Rough figures, taken from calculations and perturbed at random

α-quartz SiO2, Ge on Si's site next to Mg on Si's site by approximate HSE06 (remark: the host may rearrange around Ge_Si–Mg_Si(+1); the host may rearrange around Mg_Si(+1); a lower state of Mg_Si(+1) may be missing) -> energy released by the reaction Ge_Si(0) + Mg_Si(+1) → Ge_Si–Mg_Si(+1) 0.63 eV
wurtzite ZnO, Al_Zn-Li_Zn complex by approximate HSE06 (remark: a level of Li_Zn(0) may be missing; Li_Zn probably holds its hole too weakly here) -> binding energy (positive if they attract) (Fermi level at the valence band's top) 0.48 eV
rutile SnO2, nearest-neighbour pair of Ga occupying one Sn site and the Ga_Sn substitutional defect by approximate HSE06 -> binding energy of the complex formed via Ga_Sn(-1) + Ga_Sn(-1) → Ga_Sn–Ga_Sn(-2) -0.53 eV
germanium, Sn at a Ge site beside a Sn atom occupying a Ge site by approximate HSE06 -> binding energy when E_F lies at mid-gap -0.11 eV
alpha-Al2O3, complex of substitutional Y on the Al sublattice and the O vacancy by approximate HSE06 (remark: a lower state of Y_Al–v_O(+3) may be missing) -> binding energy of the +3 complex 1.06 eV
silicon, 1NN complex of a single Zn atom replacing Si with a single In atom replacing Si by approximate HSE06 -> binding energy, neutral complex from neutral partners 1.59 eV
polar orthorhombic HfO2 in Pca21, single Sc atom replacing Hf adjacent to La substituting for Hf by approximate HSE06 (remark: the host may rearrange around La_Hf–Sc_Hf(+2); the host may rearrange around La_Hf(+1); the host may rearrange around Sc_Hf(+1)) -> association energy for La_Hf(+1) + Sc_Hf(+1) → La_Hf–Sc_Hf(+2) 0.97 eV
4H-SiC, first-neighbour pair formed by Mg on the Si sublattice and Al at a site normally held by Si by approximate HSE06 -> stabilization energy of the pair in Al_Si(-1) + Mg_Si(0) → Al_Si–Mg_Si(-1) -0.15 eV
litharge-type SnO, substitutional Y on the Sn site paired with In occupying one Sn site at nearest-neighbour distance by approximate HSE06 -> neutral-state association energy 1.19 eV
wurtzite AlN, Li_Al-Mg_Al complex by approximate HSE06 -> binding energy with pair and constituents neutral 0.6 eV
β-Ga2O3, Be_Ga substitution next to Fe on the Ga site by approximate HSE06 -> binding energy of the -1 complex 0.01 eV
wurtzite GaN in P63mc, substitutional Li on the Ga sublattice next to a Zn_Ga substitution by approximate HSE06 (remark: the host may rearrange around Li_Ga–Zn_Ga(+1); a lower state of Li_Ga–Zn_Ga(+1) may be missing) -> complex binding energy for total charge +1 1.59 eV
diamond, 1NN complex of S occupying one C site with the S-on-C substitution by approximate HSE06 -> binding energy of the pair in charge state -2 3.09 eV
zinc-blende GaAs in F-43m, B in place of one Ga atom next to an As vacancy by approximate HSE06 (remark: B_Ga–v_As can rearrange into a lower defect; v_As can rearrange into a lower defect) -> binding energy with pair and constituents neutral 0.67 eV
monoclinic ZrO2 in P21/c, Cl on the O site next to a Sr_Zr substitution by approximate HSE06 (remark: Cl_O–Sr_Zr(+1) has rearranged away from the named sites; the host may rearrange around Cl_O–Sr_Zr(+1); the host may rearrange around Sr_Zr(0)) -> association energy for Cl_O(+1) + Sr_Zr(0) → Cl_O–Sr_Zr(+1) 0.71 eV
orthorhombic Si2N2O, F_O substitutional defect paired with a vacant N site at nearest-neighbour distance by approximate HSE06 (remark: F_O–v_N can rearrange into a lower defect; v_N can rearrange into a lower defect) -> binding energy with the Fermi level at the conduction band's bottom -0.13 eV